Rough figures, taken from calculations and perturbed at random

HfO$_{2}$ in Pca2$_{1}$, #29, O–O defect pair (O$_{i}$–O$_{i}$) | approximate HSE06 | pairing energy (positive if bound) for neutral defects: 0.21 eV